* β-Al₁.₂₅Ga₀.₇₅O₃/β-Al₀.₂₅In₀.₅Ga₁.₂₅O₃ heterojunction on a (010) β-Al₀.₅In₀.₂₅Ga₁.₂₅O₃ substrate: an ML model of a dielectric-dependent hybrid + spin-orbit coupling (remark: this method failed a lab check) conduction-band edge of β-Al₀.₂₅In₀.₅Ga₁.₂₅O₃ above that of β-Al₁.₂₅Ga₀.₇₅O₃ -1.5 eV
* PbHf0.75Sn0.25O3/KTaO3 on KNbO3(001): an ML model of a dielectric-dependent hybrid + spin-orbit coupling (remark: this method failed a lab check) conduction-band edge of KTaO₃ above that of PbHf₀.₇₅Sn₀.₂₅O₃ -0.2 eV